# Predictions of a model fitted to DFT for possibly hypothetical materials (not simulated directly)

crystal; functional; remark; ΔEv (InAs relative to In0.25Al0.25Ga0.5Sb) [eV]
InAs–In0.25Al0.25Ga0.5Sb heterointerface on a (001) InP substrate; ML-HSE06+SOC; this method failed a lab check; -0.71